Estimates, from a fitted model

For each compound: ML-estimated bandgap [electron volts]; ML-estimated atomic volume Ω [Å³]
Cs0.02K3.98HgBr6 3.7 33.8
Ti₂Ca₃Na₄O₉ 4.2 12.87
CrGdS₃ 1.1 18.52
Ba₃Ag₂Ge₂S₈ 2.7 25.1
GaSbSe₃ 1.6 27.1
KIn(IO3)4 4.2 16.20
Lu₇RbSe₁₁ 1.8 27.8
Ga₄SrSe₇ 2.8 25.4
Al₁₀Sr₈B₁₂O₄₁ 5.9 13.03
VTiCeO₆ 1.9 13.06
Li₂.₉Cu₀.₁PrSb₂ 0.55 21.9
Zn₀.₉₁Ga₀.₀₉P₀.₁S₀.₉ 2.8 19.86
PtP4 (P-1) 0.43 16.65
CuCo₂C₈O₈ 2.9 15.91
Cd₁₂Ge₁₇Au₈O₅₈ 2.8 12.95
Rb₂BaGeSe₄ (I4̄2m, #121) 2.7 32.6